Predictions of a model fitted to DFT for possibly hypothetical materials (not first-principles results).

LaY5N6 (C2/m, no. 12); ML-r2SCAN; Fröhlich coupling constant α for holes: 1.16
Sb2SeS2 (P21/c, no. 14); ML-r2SCAN+rVV10 and r2SCAN; Fröhlich coupling constant α for holes: 1.06
BaPAsO6 (P312); ML-r2SCAN; Fröhlich coupling constant α for holes: 7.4
C8H10F3N3O3 (P-1); ML-r2SCAN+rVV10 and r2SCAN; Fröhlich coupling constant α for holes: 6.9
BaScPaO5 (C2/c); ML-r2SCAN; Fröhlich coupling constant α for holes: 4.6
CaGeSe2 (Pmc21); ML-r2SCAN+rVV10 and r2SCAN; Fröhlich coupling constant α for holes: 1.04
Al8Po9Se3 (R-3, no. 148); ML-r2SCAN+rVV10 and r2SCAN; Fröhlich coupling constant α for holes: 0.66
ZnTi4(PO4)6 (R-3, no. 148); ML-r2SCAN; Fröhlich coupling constant α for holes: 5.1
Na3TcTeO7 (P3121, no. 152); ML-r2SCAN; Fröhlich coupling constant α for holes: 10.5
SrAlAgSeF4 (P4/nmm); ML-r2SCAN; Fröhlich coupling constant α for holes: 5.1
ZnHg2S3 (Cmc21, no. 36); ML-r2SCAN; Fröhlich coupling constant α for holes: 1.23
NiGeS3 (C2/m, no. 12); ML-r2SCAN+rVV10 and r2SCAN; Fröhlich coupling constant α for holes: 0.36
BiIn2S4 (P4/nnc); ML-r2SCAN+rVV10 and r2SCAN; Fröhlich coupling constant α for holes: 2.49
Na2Ca(CO3)2 (R-3m, no. 166); ML-r2SCAN; Fröhlich coupling constant α for holes: 7.6
yttrium oxysulfate (I41/acd, no. 142); ML-r2SCAN; Fröhlich coupling constant α for holes: 6.2
Mg5Be6Ge4S15 (C2/c, no. 15); ML-r2SCAN; Fröhlich coupling constant α for holes: 2.02